Estimates, from a fitted model

Columns: ML-estimated low-frequency dielectric constant; ML-estimated volume per atom [Å³ per atom]
DyEuO₃ is 19 14.32
CaCo₀.₉₂Al₀.₁₆Si₁.₃₄₄Ge₀.₅₇₆O₆ is 9 11.43
NaO₂SV is 10 16.68
SrHfSi0.94Ge0.06O5 is 15 13.20
P₀.₀₆₂₅Ti₀.₁₈₇₅Zr₀.₂₅Hf₀.₂₅Sn₀.₂₅O₂ is 27 11.61
DyH4P3O11 (P-1) is 6.1 11.40
Sr3CeNb3S12 is 22 23.2
CsNbS₃ is 22 28.1
As₂FLa₅S₁₀ is 18 23.4
O₈P₃Rb is 5.8 14.21
O₇PtV₂ is 12 12.94
CoGe₂S₇Sr₂ is 10 23.6
I₂Sb₄Se₅ is 59 29.8
AgKMoO₄ is 7.7 16.77
double perovskite IrMgO₆Sm₂ is 17 11.89
Ca2DyNbHf0.0018Ti0.0162O6.04 is 28 13.06
BaO₇P₂Sr is 8 14.74
As₂O₇Sn (No. 2) is 7.6 13.52
NiSe₂Zn is 16 19.41
C₄FeN₇Rb₂ is 6.7 16.06
AsEuHfO₆ (No. 62) is 13 13.25
RbNdW2O8 is 13 14.20
TaClO2 is 30 17.13
Ca₄CoGa₃O₁₀ is 12 13.38
Ca₃MoO₆ is 18 12.91
Ga0.92B0.08N (P63mc) is 10 11.06
CaNi₂S₆W (No. 87) is 13 19.01
SrHo2Al2O7 is 16 11.20
PbSn₀.₈Ti₀.₂O₃ is 130 13.72
AlCaFeS₆Si is 11 20.5
Cu₂H₃O₁₀RbS₂ is 6.9 11.21
Nb2CdO6 is 25 12.17